Surrogate-model predictions

We ran ML-predicted HSE06 on the nearest-neighbour pair of Cl occupying one O site and a single As atom replacing O in β-Ga2O3 (C2/m) (remark: shallow levels aren't counted) and found that its transition level above valence band (+1/0) is 2.29 eV.
When the first-neighbour pair formed by one Ta atom in place of a host Zr atom and C at a site normally held by O in HfZrO4 (Pc) (an ordered alloy) is calculated with estimated HSE06, the fixed-charge binding energy for C_O(+2) + Ta_Zr(+1) → C_O–Ta_Zr(+3) is 0.28 eV.
We ran estimated HSE06 on Ag on Sn's site next to interstitial F in tetragonal SnO (remark: shallow levels aren't counted) and found that its thermodynamic charge transition level (0/-1) from the valence band is 0.32 eV.
When Ni atom at an interstitial site [+1] in Al2O3 (θ-phase) is calculated with surrogate HSE06, the migration energy is 0.15 eV.
When the Y-on-Sc substitution as a nearest neighbour of the V_Sc defect in bixbyite Sc2O3 is calculated with surrogate HSE06 (remark: shallow levels aren't counted), the position of the 0/-3 level above the VBM is 1.81 eV.
When Be occupying one Zr site as a nearest neighbour of Al occupying one Zr site in monoclinic ZrO2 (P21/c) is calculated with ML-estimated HSE06, the binding energy of the pair in charge state +2 is 1.29 eV.
When a Cl atom occupying a N site paired with Si replacing an Al atom in wurtzite AlN is calculated with estimated HSE06 (remark: shallow levels aren't counted), the energy of the +1/0 transition above the valence band top is 5.31 eV.
We ran estimated HSE06 on the Li_i defect next to an interstitial H atom in diamond cubic Si (Fd-3m) and found that its pair binding energy at total charge +2 is -0.31 eV.
When Ga occupying one Ca site and N at a site normally held by F side by side in cubic CaF2 is calculated with surrogate HSE06, the binding energy (positive if they attract) (Ga_Ca(+1) + N_F(-1) → Ga_Ca–N_F(0)) is 1.89 eV.
When chlorine in an interstitial position adjacent to vanadium in an interstitial position in zinc-blende cadmium(II) telluride (F-43m, no. 216) is calculated with ML-HSE06, the binding energy of the complex (positive if bound) for Cl_i⁺¹ + vanadium_i⁺¹ -> (Cl_i-vanadium_i)⁺² is 0.32 eV.
We ran ML-predicted HSE06 on Nb on Si's site next to P on Si's site in beta-Si3N4 (remark: shallow levels aren't counted) and found that its transition level for -2/-3 relative to the VBM is 5.2 eV.
We ran ML-estimated HSE06 on the Al_Si-Cr_i pair in 4H-SiC (P63mc) (remark: shallow levels aren't counted) and found that its (0/-1) level measured from the valence band maximum is 3.02 eV.
When the 1NN complex of Mn substituting for Ga with the Li_Ga substitutional defect in zinc-blende GaAs is calculated with estimated HSE06 (remark: shallow levels aren't counted), the (-2/-3) level measured from the valence band maximum is 0.99 eV.
We ran ML-r2SCAN on P in interstitial configuration in charge state +1 in monoclinic HfO2 and found that its long-range migration barrier is 2.15 eV.
We ran ML-HSE06 on the interstitial Sc atom, q = +3 in WS2 (bulk 2H) and found that its migration energy is 1.3 eV.
When the 1NN complex of one Sn atom in place of a host Zn atom with In occupying one Zn site in zinc-blende ZnSe is calculated with ML-predicted HSE06 (remark: shallow levels aren't counted), the transition level above valence band (+3/+1) is 1.22 eV.
We ran ML-HSE06 on Ag occupying one Sn site next to a vacancy left by a missing Sn atom in rutile SnO2 and found that its binding energy associated with Ag_Sn(0) + v_Sn(0) → Ag_Sn–v_Sn(0) is 2.16 eV.
When the Hf_Ga substitutional defect with the Mg_Ga substitutional defect as its nearest neighbour in wurtzite GaN is calculated with ML-predicted HSE06, the charge-conserving binding energy for Hf_Ga(+1) + Mg_Ga(-1) → Hf_Ga–Mg_Ga(0) is 0.54 eV.
When Mg substituting for Ge next to substitutional P on the Ge site in rutile GeO2 is calculated with estimated HSE06, the binding energy (positive if they attract) (between neutral defects) is 3.94 eV.
When As atom at an interstitial site, q = 0 in zinc-blende GaP is calculated with ML-predicted r2SCAN, the energy barrier for diffusion (excluding formation) is 0.56 eV.
When a complex of a platinum atom occupying a carbon site and a potassium interstitial in C (Fd-3m) is calculated with ML-HSE06 (remark: shallow levels aren't counted), the 0/-1 thermodynamic level (from VBM) is 3.34 eV.
When a nearest-neighbor pair of substitutional tungsten on the indium sublattice and an Ag_In substitution in crystalline InGaZnO4, with Ga and Zn ordered in rows is calculated with ML-predicted HSE06 (remark: shallow levels aren't counted), the +2/+1 level relative to the VBM is 0.49 eV.
We ran ML-HSE06 on the nearest-neighbour configuration of an interstitial Cr atom and the Na interstitial in BN (F-43m) and found that its binding energy (positive if they attract) (Cr_i(+2) + Na_i(+1) → Cr_i–Na_i(+3)) is -1.07 eV.
When a Cu vacancy beside Ge at a Cu site in cuprite Cu2O is calculated with ML-HSE06, the pair binding energy (Ge_Cu(+1) + v_Cu(-1) → Ge_Cu–v_Cu(0)) is 0.76 eV.
When the -2 state of N interstitial in AlAs (zinc-blende) is calculated with ML-r2SCAN, the energy barrier for diffusion (excluding formation) is 1.54 eV.
We ran ML-predicted HSE06 on a complex of Al substituting for Ge and a N atom at an interstitial site in diamond-cubic Ge (Fd-3m) and found that its binding energy with the Fermi level at the conduction band's bottom is 0.41 eV.
When the nearest-neighbour pair of one As atom in place of a host Si atom and a single As atom replacing Zr in zircon-type ZrSiO4 is calculated with estimated HSE06, the reaction energy gain for As_Si(+1) + As_Zr(-1) → As_Si–As_Zr(0) is 0.81 eV.
When interstitial Zr in charge state +2 in rhombohedral LiTaO3 is calculated with ML-estimated r2SCAN, the migration energy is 2.04 eV.
We ran surrogate HSE06 on Li on La's site next to interstitial H in hexagonal La2O3 (P-3m1) and found that its binding energy (positive if they attract) (Fermi level at the conduction band's bottom) is -0.01 eV.
We ran surrogate r2SCAN on Fe_Mg + V_Mg complex, q = +1 in rock-salt MgO and found that its migration barrier is 2.72 eV.
We ran ML-estimated HSE06 on C on O's site next to Si on O's site in alpha-quartz SiO2 (P3221) and found that its energy gain upon C_O(+1) + Si_O(+2) → C_O–Si_O(+3) is 3.11 eV.
We ran ML-estimated HSE06 on one Mn atom in place of a host Si atom and a single Ni atom replacing Si side by side in hafnon, HfSiO4 (remark: shallow levels aren't counted) and found that its transition level above valence band (-4/-5) is 7.12 eV.